Mg₂TaCuO₆ in R3 | ML-r²SCAN+U (remark: without LO-TO splitting) | top optical phonon: 752 cm-1
PtSb(SO4)2 in C2/m | ML-HSE06 | electronic permittivity: 3.4